compound, method, remark, Vth change [V]
"amorphous SiO₂/HfO₂ with a mixed-oxide dipole layer (75% La, 25% C)", ML-r2SCAN, a learned potential made the glass; this method failed a lab check; the HfO2 is largely crystalline, -0.615
"amorphous SiO₂/HfO₂ with a mixed-oxide dipole layer (75% B, 25% Sn)", ML-r2SCAN, a learned potential made the glass; this method failed a lab check; the HfO2 is largely crystalline, -0.125
amorphous SiO2/HfO2 with an oxide layer of 50% La and 50% U, ML-r2SCAN, a learned potential made the glass; this method failed a lab check; the HfO2 is largely crystalline, -0.327
"amorphous SiO₂/HfO₂ with a mixed-oxide dipole layer (50% Lu, 50% Gd)", ML-r2SCAN, a learned potential made the glass; this method failed a lab check; the HfO2 is largely crystalline, -0.344
"amorphous SiO₂/HfO₂ with a mixed-oxide dipole layer (75% Th, 25% Zr)", ML-r2SCAN, a learned potential made the glass; this method failed a lab check; the HfO2 is largely crystalline, -0.334
"amorphous SiO₂/HfO₂ with a mixed-oxide dipole layer (50% Al, 50% Zr)", ML-r2SCAN, a learned potential made the glass; this method failed a lab check; the HfO2 is largely crystalline, 0.038
amorphous SiO2/HfO2 with an oxide layer of 75% Ca and 25% Na, ML-r2SCAN, a learned potential made the glass; this method failed a lab check; the HfO2 is largely crystalline, -1.096
"amorphous SiO₂/HfO₂ with a mixed-oxide dipole layer (75% W, 25% Mg)", ML-r2SCAN, a learned potential made the glass; this method failed a lab check; the HfO2 is largely crystalline, -0.194
"amorphous SiO₂/HfO₂ with a mixed-oxide dipole layer (50% Ca, 50% Sc, 10.9×10¹⁴ cations/cm²)", ML-r2SCAN, a learned potential made the glass; this method failed a lab check; the HfO2 is largely crystalline, -0.524
"amorphous SiO₂/HfO₂ with a mixed-oxide dipole layer (75% Y, 25% Nd)", ML-r2SCAN, a learned potential made the glass; this method failed a lab check; the HfO2 is largely crystalline, -0.447
amorphous SiO2/HfO2 with an oxide layer of 75% Tc and 25% Ge, ML-r2SCAN, a learned potential made the glass; this method failed a lab check; the HfO2 is largely crystalline, -0.160
"amorphous SiO₂/HfO₂ with a mixed-oxide dipole layer (50% Dy, 50% Tm)", ML-r2SCAN, a learned potential made the glass; this method failed a lab check; the HfO2 is largely crystalline, -0.316
amorphous SiO2/HfO2 with an oxide layer of 50% Li and 50% Sr, ML-r2SCAN, a learned potential made the glass; this method failed a lab check; the HfO2 is largely crystalline, -1.048
"amorphous SiO₂/HfO₂ with a mixed-oxide dipole layer (75% Sc, 25% Al)", ML-r2SCAN, a learned potential made the glass; this method failed a lab check; the HfO2 is largely crystalline, -0.073
"amorphous SiO₂/HfO₂ with a mixed-oxide dipole layer (75% Lu, 25% Ac)", ML-r2SCAN, a learned potential made the glass; this method failed a lab check; the HfO2 is largely crystalline, -0.334
"amorphous SiO₂/HfO₂ with a mixed-oxide dipole layer (75% U, 25% Be)", ML-r2SCAN, a learned potential made the glass; this method failed a lab check; the HfO2 is largely crystalline, -0.142
amorphous SiO2/HfO2 with an oxide layer of 75% Na and 25% Sc, ML-r2SCAN, a learned potential made the glass; this method failed a lab check; the HfO2 is largely crystalline, -1.308
"amorphous SiO₂/HfO₂ with a mixed-oxide dipole layer (50% Be, 50% Li, 3.6×10¹⁴ cations/cm²)", ML-r2SCAN, a learned potential made the glass; this method failed a lab check; the HfO2 is largely crystalline, -0.450
"amorphous SiO₂/HfO₂ with a mixed-oxide dipole layer (75% Pb, 25% Eu)", ML-r2SCAN, a learned potential made the glass; this method failed a lab check; the HfO2 is largely crystalline, -0.800
"amorphous SiO₂/HfO₂ with a mixed-oxide dipole layer (75% Ti, 25% Pb)", ML-r2SCAN, a learned potential made the glass; this method failed a lab check; the HfO2 is largely crystalline, -0.296
"amorphous SiO₂/HfO₂ with a mixed-oxide dipole layer (75% Sn, 25% Li)", ML-r2SCAN, a learned potential made the glass; this method failed a lab check; the HfO2 is largely crystalline, -0.269
"amorphous SiO₂/HfO₂ with a mixed-oxide dipole layer (50% Ag, 50% Ba)", ML-r2SCAN, a learned potential made the glass; this method failed a lab check; the HfO2 is largely crystalline, -1.222
amorphous SiO2/HfO2 with an oxide layer of 50% Ac and 50% Th, ML-r2SCAN, a learned potential made the glass; this method failed a lab check; the HfO2 is largely crystalline, -0.509
"amorphous SiO₂/HfO₂ with a mixed-oxide dipole layer (50% Ag, 50% Yb, 3.6×10¹⁴ cations/cm²)", ML-r2SCAN, a learned potential made the glass; this method failed a lab check; the HfO2 is largely crystalline, -0.792